Approximate values from a learned model for materials that may not exist (not simulated directly):

| Crystal | Space group | Functional | Remark | Result |
|---|---|---|---|---|
| Zn$_3$GaIn | Pmmm | ML-r²SCAN | - | plasma energy 8.89 eV |
| cubic AuZn (110) on top of half-Heusler LiZnP (110) | - | ML-r²SCAN+rVV10 | this method failed a lab check | interfacial work of separation 1.34 J/m² |
| Zr2Ge2SiTe | Cmcm | ML-r²SCAN+rVV10 | - | plasma energy 3.33 eV |
| glassy Hf$_{0.43}$Si$_{0.32}$P$_{0.25}$O$_{2.12}$ | - | ML-r²SCAN+rVV10 | a learned potential made the glass | density ρ 4.90 g/cm³ |
| amorphous Ge37Hf13Si6Te44 | - | ML-r²SCAN+rVV10 | a learned potential made the glass | E$_{form}$ -0.14 eV/atom |
| SrNpN$_3$ | C2/m | an ML model of a calculation of effective masses (r²SCAN on HSE06's structure, without spin-orbit coupling) | - | average effective mass of holes 1.53 m_e |
| In (101)/Si$_2$N$_2$O (110) (sinoite type) | - | ML-r²SCAN+rVV10 | this method failed a lab check | interfacial work of separation 1.11 J/m² |
| Ba16O15Se | Im-3m | ML-GGA-PBEsol | - | estimated band gap 1.80 eV |
| ErMo$_3$W$_3$Se$_8$ | R$\bar{3}$ | ML-r²SCAN+rVV10 | - | effective mass of electrons 1.68 m_e |
| Sr$_3$Ru$_3$Ga | C2/m | ML-r²SCAN | - | estimated band gap 0.00 eV |
| Si$_{11}$H$_{19}$ClN$_2$Li | P$\bar{1}$ | ML-r²SCAN+rVV10 | - | effective mass (holes) 5.4 m_e |
| Bi (0001)/ZrO$_2$ (210) (polar orthorhombic hafnia structure) | - | ML-r²SCAN+rVV10 with HSE06 band edges | - | n-type Schottky barrier height 2.22 eV |